Rough figures, taken from calculations and perturbed at random

[approximate HSE06] zinc-blende SiGe, Si vacancy, an ordered alloy: energy of the 0/-1 transition above the valence band top = 0.45 eV
[approximate HSE06] α-Al2O3, nearest-neighbour configuration of one C atom in place of a host O atom and the F_O substitutional defect (remark: C_O–F_O(+5) may not be converged; C_O–F_O(+4) may not be converged; the host may rearrange around C_O–F_O(+5)): distance of the +5/+4 level below the conduction band = 6.73 eV
[approximate HSE06] m-HfO2, nearest-neighbour pair of a single F atom replacing O and the C-on-O substitution (remark: at or just beyond a band edge in HSE06): -1/-2 thermodynamic level (from VBM) = 6.2 eV
[approximate HSE06] fluorite CaF2, Na on Ca's site next to a vacancy of F: thermodynamic charge transition level (+1/0) from the valence band = 1.25 eV